# Machine-learning estimates for known or invented materials (not calculations)

ML-DFT (r2SCAN) run on O7 Ti1 Y2 (space group P2₁/m, monoclinic) finished: mean linear CTE at 300 K = 6.7 ppm/°C
ML-r2SCAN+U run on Al4V2O9 (space group P-3c1) finished: mean linear CTE at 300 K = 6.2 ppm/°C
ML-r2SCAN+rVV10 run on Hg1 Mg1 S2 (space group Cm, monoclinic) finished: mean linear CTE at 300 K = 4.1 ppm/°C
ML-DFT (r2SCAN) run on Mg3ScS4 (space group I4/mmm) finished: mean linear CTE at 300 K = 15.3 ppm/°C
ML-DFT (r2SCAN) run on O3 Sr1 Te1 (space group Pnma, orthorhombic) finished: mean linear CTE at 300 K = 15.4 ppm/°C
ML-DFT (r2SCAN) run on BaCa3Mg2O6 (space group C2/c) finished: mean linear CTE at 300 K = 13.6 ppm/°C
ML-r2SCAN, quasi-harmonic to first order run on Al2 Ga2 Zn1 (space group Cmmm, orthorhombic) finished: mean linear thermal expansion coefficient at 300 K from r2SCAN = 22.9 ppm/°C
ML-DFT (r2SCAN) run on Ge3 Ta5 (space group I4/mcm, tetragonal) finished: mean linear CTE at 300 K = 7.4 ppm/°C